Estimates for ideal, clean interfaces

film of cubic DyH<sub>2</sub> (111) on tetragonal InGaSb<sub>2</sub> (001) [zincblende (100)]
functional: ML-r2SCAN+rVV10
remark: this method failed a lab check: work of separation
work of interfacial separation: 1.2 J/m2

P63/mcm Sc5Ge3(10-11) on R-3m RbSmS2(10-14)
functional: ML-r2SCAN+rVV10
remark: this method failed a lab check: work of separation
work of interfacial separation: 1.34 J/m2

film of hexagonal WSe<sub>2</sub> (0001) on orthorhombic SrZnO<sub>2</sub> (100)
functional: ML-r2SCAN+rVV10
work of interfacial separation: 0.34 J/m2

Hf (0001) coating on ZrSiO<sub>4</sub> (100)
functional: ML-r2SCAN+rVV10
remark: this method failed a lab check: a work of adhesion's change between two substrates
work of separation (WoS): 1.83 J/m2

Cu (111) coating on B-terminated TiB<sub>2</sub> (0001)
functional: ML-r2SCAN+rVV10
remark: this method has passed no lab check, and failed one on pairs that react
work of separation (WoS): 4.1 J/m2

Fm-3m NbC(100) on Ccce AuSn4(010)
functional: ML-r2SCAN+rVV10
work of interfacial separation: 1.21 J/m2

film of tetragonal HfH<sub>2</sub> (112) on rutile IrO<sub>2</sub> (110)
functional: ML-r2SCAN+rVV10
work of interfacial separation: 4.11 J/m2

R-3m Bi4Se3(0001) on Ibam V6Si5(110)
functional: ML-r2SCAN+rVV10
work of interfacial separation: 1.91 J/m2

film of hexagonal Hf<sub>2</sub>S (0001) on rhombohedral RbPrSe<sub>2</sub> (0001)
functional: ML-r2SCAN+rVV10
remark: this method failed a lab check: work of separation
work of interfacial separation: 0.58 J/m2

film of orthorhombic Rb<sub>2</sub>PtS<sub>2</sub> (011) on enargite Cu<sub>3</sub>AsS<sub>4</sub> (010)
functional: ML-r2SCAN+rVV10
work of interfacial separation: 0.41 J/m2

film of cubic SrHg (110) on hexagonal Re (0001)
functional: ML-r2SCAN+rVV10
work of interfacial separation: 2.37 J/m2

film of cubic Pd<sub>13</sub>Te<sub>3</sub> (111) on rutile RuO<sub>2</sub> (100)
functional: ML-r2SCAN+rVV10
work of interfacial separation: 1.66 J/m2

film of A15 Cr<sub>3</sub>Si (100) on tetragonal Pd<sub>4</sub>S (001)
functional: ML-r2SCAN+rVV10
work of interfacial separation: 4.29 J/m2

film of cubic ScSe (100) on orthorhombic SrRuO<sub>3</sub> (010)
functional: ML-r2SCAN+rVV10
work of interfacial separation: 4.35 J/m2

film of hexagonal Be (0001) on TaN (10-10) [P-6m2]
functional: ML-r2SCAN+rVV10
work of interfacial separation: 1.95 J/m2

film of orthorhombic Cu<sub>2</sub>GeTe<sub>3</sub> (010) on orthorhombic Rh<sub>2</sub>S<sub>3</sub> (001)
functional: ML-r2SCAN+rVV10
remark: this method failed a lab check: work of separation
work of interfacial separation: 1.02 J/m2

Pm-3m SrTl(110) on P4mm BaTiO3(100)
functional: ML-r2SCAN+rVV10
remark: this method failed a lab check: work of separation
work of interfacial separation: 1.71 J/m2

F-43m InP(110) on a P4/mmm K2PtCl4(201) substrate
functional: ML-r2SCAN+rVV10
work of interfacial separation: 0.27 J/m2

Ir (001) coating on NbC (001)
functional: ML-r2SCAN+rVV10
remark: this method has passed no lab check, and failed one on pairs that react
work of separation (WoS): 3.89 J/m2

P6/mmm AlB2(0001) on Pbam Ru5Si3(010)
functional: ML-r2SCAN+rVV10
work of interfacial separation: 4.26 J/m2

Pm-3m YMg(100) on Fm-3m CeO2(110)
functional: ML-r2SCAN+rVV10
remark: this method failed a lab check: work of separation
work of interfacial separation: 3.35 J/m2

film of cubic ScPt<sub>3</sub> (111) on tetragonal TaO<sub>2</sub> (101)
functional: ML-r2SCAN+rVV10
work of interfacial separation: 3.24 J/m2

film of bcc Mo (100) on tetragonal KAlF<sub>4</sub> (001)
functional: ML-r2SCAN+rVV10
remark: this method failed a lab check: work of separation
work of interfacial separation: 0.15 J/m2

Fm-3m NiSi2(110) on Fd-3m Ca2Nb2O7(110)
functional: ML-r2SCAN+rVV10
remark: this method failed a lab check: work of separation
work of interfacial separation: 0.82 J/m2